Machine-learning estimates, not calculations

| Crystal | Method | Work of separation [J/m²] |
|---|---|---|
| tetragonal TaMoN(001) on cubic TaIr3(100) | ML-r2SCAN+rVV10 | 3.08 |